Estimated by a model fitted to DFT

## hexagonal Hf₅Si₃(0001)/orthorhombic Ag₂BaSnS₄(010) interface
surrogate r2SCAN+rVV10 results
remark: this method failed a lab check: work of separation
work of interfacial separation: 2.6 J/m2

## C15 HfMo₂(100)/hexagonal LaGa₂(10-12) interface
surrogate r2SCAN+rVV10 results
work of interfacial separation: 3 J/m2

## WC-type MoP(0001)/trigonal Ta₂C(0001) interface
surrogate r2SCAN+rVV10 results
work of interfacial separation: 6.5 J/m2

## Cmce Ga(100) on P63/mmc Li3As(10-10)
surrogate r2SCAN+rVV10 results
remark: this method failed a lab check: work of separation
work of interfacial separation: 0.9 J/m2

## tetragonal TlAlF₄(001)/orthorhombic GeAsSe(001) interface
surrogate r2SCAN+rVV10 results
work of interfacial separation: 0.2 J/m2

## cubic SiC₂N₄(100)/rhombohedral CuGaO₂(01-12) interface
surrogate r2SCAN+rVV10 results
work of interfacial separation: 0.9 J/m2

## Pm-3m Sc3InN(100) on Fd-3m SrPd2(100)
surrogate r2SCAN+rVV10 results
work of interfacial separation: 2.6 J/m2

## R-3m CdCN2(01-12) on Fm-3m PbF2(111)
surrogate r2SCAN+rVV10 results
work of interfacial separation: 0.7 J/m2